{"compound": "trigonal CaAuF₅", "space_group": "#162", "method": "ML-HSE06", "birefringence": 0.103}